Surrogate-model predictions

surrogate r2SCAN+rVV10 run on cubic Fe(100) on an orthorhombic V2B3(111) substrate finished: work of interfacial separation = 3.95 J/m2
surrogate r2SCAN+rVV10 run on tetragonal GeO2(100) on a β-TeO3(11-20) substrate finished: work of interfacial separation = 2.27 J/m2
surrogate r2SCAN+rVV10 run on hexagonal NbSe2(0001) on an orthorhombic Ir3Si4(100) substrate finished: work of interfacial separation = 1.2 J/m2
surrogate r2SCAN+rVV10 run on Hf(0001) coating on Ti-ended Ti3SiC2(0001) (remark: this method has passed no lab check, and failed one on pairs that react) finished: work of separation (WoS) = 4.08 J/m2
surrogate r2SCAN+rVV10 run on Pm-3m RuAl(111) on Fm-3m Cs2PtCl6(111) (remark: this method failed a lab check: work of separation) finished: work of interfacial separation = 1.13 J/m2
surrogate r2SCAN+rVV10 run on Pnma Sb2S3(100) on Fm-3m BaO(100) finished: work of interfacial separation = 0.37 J/m2
surrogate r2SCAN+rVV10 run on TiSi2(010) [Fddd] on a cubic RbH(100) substrate (remark: this method failed a lab check: work of separation) finished: work of interfacial separation = 0.93 J/m2
surrogate r2SCAN+rVV10 run on L10 MnPt(110) on a MAX-phase Ti2AlN(0001) substrate finished: work of interfacial separation = 4.7 J/m2
surrogate r2SCAN+rVV10 run on tetragonal ZnSnAs2(101) on a cubic CuI(110) substrate finished: work of interfacial separation = 0.46 J/m2
surrogate r2SCAN+rVV10 run on WC-type ZrTe(10-10) on a fcc Ni(100) substrate finished: work of interfacial separation = 2.04 J/m2
surrogate r2SCAN+rVV10 run on Fd-3m ZrW2(100) on P63mc ZnO(11-20) (remark: this method failed a lab check: work of separation) finished: work of interfacial separation = 3.13 J/m2
surrogate r2SCAN+rVV10 run on cubic YPt3(110) on a cubic Fe(100) substrate finished: work of interfacial separation = 3.99 J/m2